Machine-learning estimates, not calculations

alpha-alumina, complex of Cl substituting for O and In substituting for Al (ClO–InAl) by ML-hybrid DFT (HSE06) -> binding energy (positive if they attract) (Cl_O(+1) + In_Al(-2) → Cl_O–In_Al(-1)) 1.83 eV
bixbyite indium oxide (Ia3̄, No. 206), complex of Cu substituting for In and W substituting for In (CuIn–WIn) by ML-hybrid DFT (HSE06) (remark: shallow levels aren't counted) -> transition level above valence band (+3/+2) 0.24 eV
HfO2 (Pca21), F on O's site next to Re on Hf's site by ML-estimated hybrid DFT (HSE06) (remark: shallow levels aren't counted) -> transition level above valence band (-2/-3) 5.17 eV
w-aluminum nitride, complex of Fe substituting for Al and Zr substituting for Al (FeAl–ZrAl) by ML-hybrid DFT (HSE06) -> binding energy (positive if they attract) (Fermi level at the conduction band's bottom) 0.38 eV
monoclinic ordered Hf₀.₅Zr₀.₅O₂ (Pc, No. 7), complex of Ag substituting for Hf and C substituting for O (AgHf–CO), ordered arrangement of the alloy atoms by ML-predicted hybrid DFT (HSE06) -> binding energy (positive if they attract) (Ag_Hf(-3) + C_O(0) → Ag_Hf–C_O(-3)) 0.9 eV
ZB gallium arsenide, complex of F substituting for As and a Mn interstitial defect (F_As–Mnᵢ) by ML-hybrid DFT (HSE06) -> binding energy (positive if they attract) (between neutral defects) 1.28 eV
wurtzite beryllium oxide (P6₃mc, No. 186), complex of a F interstitial defect and a vanadium interstitial defect by surrogate hybrid DFT (HSE06) -> binding energy (positive if they attract) (F_i(-1) + vanadium_i(+3) → F_i–vanadium_i(+2)) 3.07 eV
sphalerite zinc telluride, complex of As substituting for Zn and N substituting for Te (AsZn–NTe) by ML-predicted hybrid DFT (HSE06) -> binding energy (positive if they attract) (between neutral defects) 1.94 eV
C (Fd-3m), B on C's site next to interstitial K by estimated hybrid DFT (HSE06) -> binding energy (positive if they attract) (B_C(-1) + K_i(+1) → B_C–K_i(0)) 1.24 eV
2H-tungsten disulfide (P6₃/mmc, No. 194), complex of Mo substituting for W and Sr substituting for W (MoW–SrW) by ML-predicted hybrid DFT (HSE06) -> binding energy (positive if they attract) (Mo_W(0) + Sr_W(-1) → Mo_W–Sr_W(-1)) 0.03 eV
rutile germanium dioxide (P4₂/mnm, No. 136), migration of the Mo interstitial, q=+1 by estimated DFT (r2SCAN) -> migration barrier 1.14 eV
monoclinic zirconia (P2₁/c, No. 14), complex of Ca substituting for Zr and Te substituting for O (CaZr–TeO) by ML-predicted hybrid DFT (HSE06) -> binding energy (positive if they attract) (Ca_Zr(0) + Te_O(+2) → Ca_Zr–Te_O(+2)) 2.72 eV
wurtzite GaN (P63mc), Sr on Ga's site next to a vacancy of Ga by estimated hybrid DFT (HSE06) (remark: shallow levels aren't counted) -> transition level below conduction band (+1/0) 2.27 eV
3C-silicon carbide (F4̄3m, No. 216), diffusion of C-site Sc via C vacancies, q=+1 by ML-predicted hybrid DFT (HSE06) -> migration barrier 6.16 eV
Ni (Fm-3m), Sr migration by the vacancy mechanism, fcc, on Ni's site, paired with a vacancy of Ni by ML-DFT (r2SCAN) -> migration barrier 1.74 eV
CuAu-type In₀.₅Ga₀.₅As, complex of B substituting for In and Te substituting for As (BIn–TeAs), ordered arrangement of the alloy atoms by estimated hybrid DFT (HSE06) -> binding energy (positive if they attract) (Fermi level at the valence band's top) 0.1 eV
α-quartz silica, complex of Sn substituting for Si and a K interstitial defect (Sn_Si–Kᵢ) by surrogate hybrid DFT (HSE06) -> binding energy (positive if they attract) (Fermi level at mid-gap) 0.22 eV
rocksalt magnesium oxide, complex of Mn substituting for Mg and Na substituting for Mg (MnMg–NaMg) by ML-hybrid DFT (HSE06) -> binding energy (positive if they attract) (Mn_Mg(-1) + Na_Mg(-1) → Mn_Mg–Na_Mg(-2)) -0.42 eV
tetragonal zirconium silicate (I4₁/amd, No. 141), complex of Mg substituting for Si and a missing O atom (MgSi–VO) by surrogate hybrid DFT (HSE06) -> binding energy (positive if they attract) (between neutral defects) 6.59 eV
monoclinic gallium oxide, complex of C substituting for O and Mn substituting for Ga (CO–MnGa) by ML-estimated hybrid DFT (HSE06) -> binding energy (positive if they attract) (C_O(+3) + Mn_Ga(0) → C_O–Mn_Ga(+3)) 1.46 eV
anatase (titanium dioxide), complex of a Mn interstitial defect and a Na interstitial defect (Mnᵢ–Naᵢ) by ML-predicted hybrid DFT (HSE06) -> binding energy (positive if they attract) (between neutral defects) 0.07 eV
BN (F-43m), Be on B's site next to Ti on B's site by ML-predicted hybrid DFT (HSE06) -> binding energy (positive if they attract) (Be_B(-1) + Ti_B(0) → Be_B–Ti_B(-1)) 0.12 eV
diamond-cubic silicon (Fd3̄m, No. 227), diffusion of Si-site H via Si vacancies, q=-1 by ML-hybrid DFT (HSE06) -> migration barrier 1.61 eV
fluorite-type calcium fluoride (Fm3̄m, No. 225), migration of the Cr interstitial, q=0 by ML-predicted DFT (r2SCAN) -> migration barrier 1.1 eV